- Sr4MnTi3O12 [R-3m]: ML-HSE06 electronic permittivity 5.38